Estimated by a model fitted to DFT

At the ML-HSE06 hybrid DFT level, the S-Hf pair (SO–HfZr) in zircon (ZrSiO4) shows a pairing energy (positive = bound) for Hf_Zr^× + S_O^× -> (Hf_Zr–S_O)^× of 0.03 eV. At the ML-HSE06 hybrid DFT level, the O-Cl pair (O_i–Cl_i) in wurtzite gallium nitride shows a pairing energy (positive = bound) for Cl_i^• + O_i^× -> (Cl_i–O_i)^• of 0.94 eV. According to ML-predicted HSE06 hybrid DFT, Ti on Hf's site next to interstitial Co in monoclinic HfO2 (space group P21/c) has a pairing energy (positive = bound) for neutral defects of 1.06 eV. At the ML-estimated HSE06 hybrid DFT level, migration of the Co interstitial in titanium dioxide (TiO2) (space group P42/mnm) (rutile, q = +1) shows a migration barrier of 0.82 eV. According to ML-predicted HSE06 hybrid DFT, the Mn-C pair (MnGa–CGa) in beta-gallium(III) oxide (remark: shallow levels aren't counted) has a (0/+1) donor level above the valence band of 2.34 eV. At the surrogate r2SCAN meta-GGA level, migration of the Ta interstitial in cadmium telluride (CdTe) (space group F-43m) (zinc-blende, q = +4) shows a migration barrier of 1.47 eV. According to ML-HSE06 hybrid DFT, a defect pair of interstitial vanadium and interstitial H in zinc-blende GeSi (ordered mixed crystal) (remark: shallow levels aren't counted) has a (0/+1) donor level above the valence band of 0.54 eV. At the surrogate HSE06 hybrid DFT level, the Br-B pair (BrSi–BC) in 4H-silicon carbide shows a pairing energy (positive = bound) for E_F = E_v + E_g/2 of 1.77 eV.